Q: What does ML-r²SCAN give for the crystalline Ti3Al/amorphous ZrO2 interface (remark: a learned potential made the glass)?
A: The work of separation W_sep without relaxation is 4.48 J/m2.

Task: estimate the ML-r²SCAN result for LuPt on amorphous SiO2 (remark: a learned potential made the glass).
Answer: work of separation W_sep without relaxation 1.74 J/m2

Q: What does ML-r²SCAN give for the Ta3Ru/amorphous HfSiO4 interface, interfacial oxygen 4.5 nm⁻² (remark: a learned potential made the glass)?
A: The work of separation W_sep without relaxation is 1.92 J/m2.

Task: estimate the ML-r²SCAN result for the largely disordered PtY/amorphous ZrO2 interface, interfacial oxygen 7 nm⁻² (remark: a learned potential made the glass).
Answer: work of separation W_sep without relaxation 3.87 J/m2

Q: What does ML-r²SCAN give for the crystalline TaAlC2/amorphous ZrO2 interface, interfacial oxygen 4.5 nm⁻² (remark: a learned potential made the glass)?
A: The work of separation W_sep without relaxation is 3.75 J/m2.

Task: estimate the ML-r²SCAN result for crystalline Mn on amorphous Al2O3 (remark: a learned potential made the glass).
Answer: work of separation W_sep without relaxation 2.38 J/m2

Task: estimate the ML-r²SCAN result for the Cd3Pb/amorphous HfO2 interface (remark: a learned potential made the glass).
Answer: work of separation W_sep without relaxation 0.44 J/m2

Task: estimate the ML-r²SCAN result for the Fe3Ca/amorphous SiO2 interface (remark: a learned potential made the glass).
Answer: work of separation W_sep without relaxation 2.14 J/m2

Task: estimate the ML-r²SCAN result for the largely disordered Al3Ir/amorphous Al2O3 interface, interfacial oxygen 4.5 nm⁻² (remark: a learned potential made the glass).
Answer: work of separation W_sep without relaxation 2.92 J/m2

Task: estimate the ML-r²SCAN result for the crystalline NbTiC2/amorphous HfSiO4 interface, interfacial oxygen 4.5 nm⁻² (remark: a learned potential made the glass).
Answer: work of separation W_sep without relaxation 1.93 J/m2

Task: estimate the ML-r²SCAN result for crystalline Rh3TiN4 on amorphous HfO2 with 4.5 O/nm² between them (remark: a learned potential made the glass).
Answer: work of separation W_sep without relaxation 3.43 J/m2

Q: What does ML-r²SCAN give for MgMo on amorphous HfO2 with 2 O/nm² between them (remark: a learned potential made the glass)?
A: The work of separation W_sep without relaxation is 2.72 J/m2.

Q: What does ML-r²SCAN give for crystalline Au3Zr on amorphous Al2O3 (remark: a learned potential made the glass)?
A: The work of separation W_sep without relaxation is 1.97 J/m2.

Task: estimate the ML-r²SCAN result for the Co3Au/amorphous HfO2 interface (remark: a learned potential made the glass).
Answer: work of separation W_sep without relaxation 1.08 J/m2

Q: What does ML-r²SCAN give for the Ni3V/amorphous HfO2 interface (remark: a learned potential made the glass)?
A: The work of separation W_sep without relaxation is 2.33 J/m2.

Task: estimate the ML-r²SCAN result for the Ta3Be/amorphous SiO2 interface (remark: a learned potential made the glass).
Answer: work of separation W_sep without relaxation 2.50 J/m2

Q: What does ML-r²SCAN give for the Cu3Lu/amorphous ZrO2 interface (remark: a learned potential made the glass)?
A: The work of separation W_sep without relaxation is 2.88 J/m2.

Task: estimate the ML-r²SCAN result for the Al3Ba/amorphous Al2O3 interface (remark: a learned potential made the glass).
Answer: work of separation W_sep without relaxation 1.37 J/m2

Task: estimate the ML-r²SCAN result for crystalline MoYN2 on amorphous ZrO2 with 2 O/nm² between them (remark: a learned potential made the glass).
Answer: work of separation W_sep without relaxation 4.00 J/m2

Task: estimate the ML-r²SCAN result for the crystalline MoW/amorphous ZrO2 interface (remark: a learned potential made the glass).
Answer: work of separation W_sep without relaxation 2.82 J/m2

Q: What does ML-r²SCAN give for the crystalline PdRe/amorphous ZrO2 interface, interfacial oxygen 7 nm⁻² (remark: a learned potential made the glass)?
A: The work of separation W_sep without relaxation is 2.25 J/m2.

Task: estimate the ML-r²SCAN result for the crystalline Mo3AlC4/amorphous HfO2 interface (remark: a learned potential made the glass).
Answer: work of separation W_sep without relaxation 1.96 J/m2

Q: What does ML-r²SCAN give for crystalline MnHf on amorphous Al2O3 (remark: a learned potential made the glass)?
A: The work of separation W_sep without relaxation is 3.80 J/m2.

Q: What does ML-r²SCAN give for Sc3Os on amorphous ZrO2 (remark: a learned potential made the glass)?
A: The work of separation W_sep without relaxation is 4.25 J/m2.